Every entry in this file is a machine-learned estimate of what the listed functional would return, not a calculated or measured result. Some random noise has been added.

The ML-estimated HSE value of the pair binding energy (isolated defects minus complex) for neutral pair from neutral constituents for the complex formed by a Mo-on-Zn substitution and a C-on-Zn substitution in wurtzite ZnO is 1.0 eV.
Note that the ML-estimated HSE binding energy (positive if they attract) (between neutral defects) for In on Al's site next to interstitial Ti in zinc-blende AlAs (F-43m) is 0.73 eV.
In the case of niobium at an interstitial site neighboring palladium at an interstitial site in anatase (TiO2), the complex binding energy (> 0 is attractive) for neutral pair from neutral constituents from ML-estimated HSE is about 0.6 eV.
For a pair made of a substitutional Au impurity at the W site and a H interstitial defect in 2H-WS2, the binding energy of the complex (isolated defects minus complex) for neutral defects expected from ML-estimated HSE is 1.5 eV.
Within the ML-estimated HSE approximation, the complex binding energy (neutral defects, positive = bound) for a vacancy of O next to Be on Cu's site in Cu2O (Pn-3m) takes the value -0.1 eV.
As for an Y–Sc defect pair (Y_Si–Sc_i) in HfSiO4 (#141), the binding energy of the complex (positive = bound) for neutral defects with ML-estimated HSE comes out at about 7.99 eV.
Note on ruthenium replacing hafnium adjacent to interstitial niobium (Ru_Hf–Nb_i) in hafnium(IV) oxide (Pca2_1): association energy (neutral defects, > 0 is attractive) with ML-estimated HSE is 7.9 eV.
For substitutional nitrogen on the Se site immediately neighbouring an added zirconium atom on top of the layer in single-layer WSe2, the binding energy (drop in energy from two distant neutral defects to one neutral pair) at the ML-estimated HSE level of theory is 3.01 eV.
According to ML-estimated HSE, the binding energy E_b (neutral defects, energy cost of separating the pair) for Pt_i-F_O in anatase TiO2 (I41/amd, No. 141) equals -0.14 eV.
